# Properties predicted by machine learning (not simulated directly)

Calculations on HfCo<sub>2</sub> in Fd-3m with ML-r²SCAN (remark: without LO-TO splitting) yield a highest Γ-point phonon frequency of 333 cm-1. Calculations on monolayer WSi2N4 on ZrN(100) with ML-r2SCAN+rVV10 with HSE06 band edges (remark: this method failed a lab check) yield an E<sub>c</sub> − E<sub>F</sub> at the interface of -0.05 eV. Calculations on amorphous La<sub>0.59</sub>Sr<sub>0.41</sub>O<sub>1.295</sub> with ML-r²SCAN (remark: a learned potential made the glass) yield a dielectric constant κ (static) of 20.1. Calculations on Sc2PtAu in P4/mbm with ML-r²SCAN yield a free-carrier plasma frequency of 5.52 eV.